Surrogate-model predictions

{"formula": "vacancy-ordered double perovskite Cs2ZrCl6(110) grown on cubic InAs(110)", "xc": "estimated r²SCAN+rVV10", "work per unit area to separate the interface into two free surfaces [J m⁻²]": 0.16}
{"formula": "cubic Mg2Ge(111) grown on tetragonal Bi2O2Te(103)", "xc": "estimated r²SCAN+rVV10", "work per unit area to separate the interface into two free surfaces [J m⁻²]": 1.05}
{"formula": "tetragonal W5Si3(110) grown on hexagonal Sr(10-11)", "xc": "estimated r²SCAN+rVV10", "work per unit area to separate the interface into two free surfaces [J m⁻²]": 2.18}
{"formula": "hexagonal Pd2Si(10-10) grown on scheelite-type CaZnF4(101)", "xc": "estimated r²SCAN+rVV10", "remark": "this method failed a lab check: work of separation", "work per unit area to separate the interface into two free surfaces [J m⁻²]": 0.93}
{"formula": "P-4m2 CdZnTe2(100) [zincblende (110)] on I-4 BPO4(100)", "xc": "estimated r²SCAN+rVV10", "work per unit area to separate the interface into two free surfaces [J m⁻²]": 0.44}
{"formula": "fcc Pb(100) grown on tetragonal CuBSe2(101)", "xc": "estimated r²SCAN+rVV10", "remark": "this method failed a lab check: work of separation", "work per unit area to separate the interface into two free surfaces [J m⁻²]": 0.77}
{"formula": "rhombohedral CaCO3(10-14) grown on hexagonal BeO(11-20)", "xc": "estimated r²SCAN+rVV10", "work per unit area to separate the interface into two free surfaces [J m⁻²]": 0.96}
{"formula": "cubic ScSe(100) grown on hexagonal BeO(10-10)", "xc": "estimated r²SCAN+rVV10", "remark": "this method failed a lab check: work of separation", "work per unit area to separate the interface into two free surfaces [J m⁻²]": 0.41}
{"formula": "rhombohedral IrF3(10-11) grown on monoclinic ScTaO4(010)", "xc": "estimated r²SCAN+rVV10", "work per unit area to separate the interface into two free surfaces [J m⁻²]": 1.23}
{"formula": "rutile IrO2(101) grown on NaCl-type TbTe(100)", "xc": "estimated r²SCAN+rVV10", "work per unit area to separate the interface into two free surfaces [J m⁻²]": 2.54}
{"formula": "P4/mmm MnAl(001) on P3121 GeO2(10-10)", "xc": "estimated r²SCAN+rVV10", "remark": "this method failed a lab check: work of separation", "work per unit area to separate the interface into two free surfaces [J m⁻²]": 2.98}
{"formula": "β-ThCl4(100) grown on trigonal Se(10-10)", "xc": "estimated r²SCAN+rVV10", "work per unit area to separate the interface into two free surfaces [J m⁻²]": 0.16}